Surrogate-model predictions

We ran ML-estimated r2SCAN+rVV10 on monoclinic Ni3Sn4(20-1)/orthorhombic V6Si5(010) and found that its work of separation is 3.15 J/m^2.
When cubic SmRh(111)/cubic BaF2(111) is calculated with ML-estimated r2SCAN+rVV10 (remark: this method failed a lab check: work of separation), the work of separation is 0.96 J/m^2.
We ran ML-estimated r2SCAN+rVV10 on tetragonal Ba2SnO4(001)/tetragonal AlInAs2(001) [zincblende (100)] and found that its work of separation is 0.96 J/m^2.
When P-3m1 NiTe2(0001) on Fd-3m ZnAl2O4(111) is calculated with ML-estimated r2SCAN+rVV10 (remark: this method failed a lab check: work of separation), the work of separation is 0.95 J/m^2.
We ran ML-estimated r2SCAN+rVV10 on tetragonal MgGeAs2(001)/cubic ZnTe(100) and found that its work of separation is 1.37 J/m^2.
When I4/mmm WSi2(001) on Fm-3m AgBr(110) is calculated with ML-estimated r2SCAN+rVV10 (remark: this method failed a lab check: work of separation), the work of separation is 1.18 J/m^2.
When Pm-3m LiTl(100) on P4132 Nb3Al2C(100) is calculated with ML-estimated r2SCAN+rVV10, the work of separation is 2.1 J/m^2.
When Fm-3m InTe(110) on I-42d CdSnP2(101) is calculated with ML-estimated r2SCAN+rVV10 (remark: this method failed a lab check: work of separation), the work of separation is 0.75 J/m^2.
When orthorhombic Pd2B(010)/cubic NdPt2(110) is calculated with ML-estimated r2SCAN+rVV10, the work of separation is 3.07 J/m^2.
We ran ML-estimated r2SCAN+rVV10 on Im-3m Cr(100) on Im-3m Nb(110) and found that its work of separation is 3.36 J/m^2.
When Cmcm BaPd(010) on Fd-3m NdMg2(111) is calculated with ML-estimated r2SCAN+rVV10, the work of separation is 1.08 J/m^2.
When orthorhombic SrY2O4(100)/cubic SnF3(111) is calculated with ML-estimated r2SCAN+rVV10, the work of separation is 1.07 J/m^2.
We ran ML-estimated r2SCAN+rVV10 on monoclinic Pt6Si5(001)/tetragonal CsAgO(101) (remark: this method failed a lab check: work of separation) and found that its work of separation is 0.64 J/m^2.
When cubic Ti2C(111)/orthorhombic Cu2GeTe3(101) is calculated with ML-estimated r2SCAN+rVV10, the work of separation is 3.05 J/m^2.
We ran ML-estimated r2SCAN+rVV10 on tetragonal TiAl(101)/orthorhombic Sr2Si(010) (remark: this method failed a lab check: work of separation) and found that its work of separation is 1.79 J/m^2.
We ran ML-estimated r2SCAN+rVV10 on rhombohedral KHoS2(10-14)/rhombohedral KPrO2(10-14) and found that its work of separation is 0.81 J/m^2.
We ran ML-estimated r2SCAN+rVV10 on cubic VRh3(110)/rhombohedral NaScO2(10-14) (remark: this method failed a lab check: work of separation) and found that its work of separation is 1.34 J/m^2.
When tetragonal NbPd3(001)/cubic RuTe2(100) is calculated with ML-estimated r2SCAN+rVV10 (remark: this method failed a lab check: work of separation), the work of separation is 2.76 J/m^2.
We ran ML-estimated r2SCAN+rVV10 on cubic CoSi2(111)/cubic ScPdSb(110) (remark: this method failed a lab check: work of separation) and found that its work of separation is 2.06 J/m^2.
When tetragonal ZrAl3(001)/tetragonal CuInSe2(110) is calculated with ML-estimated r2SCAN+rVV10 (remark: this method failed a lab check: work of separation), the work of separation is 1.26 J/m^2.
When tetragonal HfH2(112)/tetragonal SnO2(110) is calculated with ML-estimated r2SCAN+rVV10 (remark: this method failed a lab check: work of separation), the work of separation is 2.48 J/m^2.
We ran ML-estimated r2SCAN+rVV10 on P6/mmm TaB2(10-12) on Immm CsO(010) (remark: this method failed a lab check: work of separation) and found that its work of separation is 1.65 J/m^2.
When In(101) on TaN-ended TaN(10−11) (tungsten carbide structure) is calculated with ML-estimated r2SCAN+rVV10 (remark: this method has passed no lab check, and failed one on pairs that react), the work of separation is 2.08 J/m^2.
When orthorhombic Ta5B6(010)/cubic C(110) is calculated with ML-estimated r2SCAN+rVV10 (remark: this method failed a lab check: work of separation), the work of separation is 5 J/m^2.
We ran ML-estimated r2SCAN+rVV10 on hexagonal NbSe2(0001)/tetragonal PtS(100) (remark: this method failed a lab check: work of separation) and found that its work of separation is 1.11 J/m^2.
We ran ML-estimated r2SCAN+rVV10 on tetragonal V3B2(100)/monoclinic MoO2(10-1) and found that its work of separation is 3.27 J/m^2.
When I4/mmm SrGa4(101) on P6/mmm TiB2(10-11) is calculated with ML-estimated r2SCAN+rVV10, the work of separation is 2.47 J/m^2.
We ran ML-estimated r2SCAN+rVV10 on trigonal V6C5(0001)/cubic TiRe(100) and found that its work of separation is 6.32 J/m^2.
When Fm-3m ErAs(100) on Pnma TiB(001) is calculated with ML-estimated r2SCAN+rVV10, the work of separation is 2.12 J/m^2.
We ran ML-estimated r2SCAN+rVV10 on cubic ErMg(100)/hexagonal TiSe(10-10) and found that its work of separation is 2.02 J/m^2.
When hexagonal AuSn(10-11)/rhombohedral TeO3(12-32) is calculated with ML-estimated r2SCAN+rVV10 (remark: this method failed a lab check: work of separation), the work of separation is 2.41 J/m^2.
When cubic Mo3Al2C(110)/orthorhombic Ni2Ge(100) is calculated with ML-estimated r2SCAN+rVV10, the work of separation is 3.62 J/m^2.